Properties predicted by machine learning for real and hypothetical materials:

Ce3Cs4S8Y in P2_1/c
functional: ML-DFT-r2SCAN
electronic contribution to the dielectric constant from r2SCAN: 4.62

AgBaCeSSe2 in Cmcm
functional: ML-DFT-r2SCAN
electronic contribution to the dielectric constant from r2SCAN: 6.29

Ba3HgNb4O14 in Cmmm
functional: ML-DFT-HSE06
optical permittivity ε_opt: 5.04

Nb2O41Sb24 in P222
functional: ML-HSE06, on the structure from r2SCAN
high-frequency dielectric constant (HSE06): 5.05

B2CsO5TlZn in P2_12_12
functional: ML-DFT-r2SCAN
electronic contribution to the dielectric constant from r2SCAN: 3.01

Ag2CdGe2Mg18S16Se7 in Cm
functional: ML-DFT-r2SCAN
electronic contribution to the dielectric constant from r2SCAN: 4.86

CoF5La in C2/c
functional: ML-DFT-HSE06
optical permittivity ε_opt: 2.20

H6Rb2Zr in Ama2
functional: ML-DFT-r2SCAN
optical permittivity ε_opt: 3.20